# Values estimated by a neural network for possibly hypothetical materials

formula	symmetry	system	method	result
Tl4ScBi3	#140	-	ML-r2SCAN	volume 30.2 Å3/atom
NiPt5C4	#12	-	ML-r2SCAN	ρ0λ along the best axis 9.7 ×10⁻¹⁶ Ω m²
Sr4Bi2O	I4/mmm	(101) surface	ML-r²SCAN+rVV10	mean in-plane tensile surface stress 0.02 N/m
CoGa3O6	#146	-	ML-r²SCAN+U shifted to the HSE06 gap	real part of the refractive index at 589 nm with the electric field perpendicular to c 2.15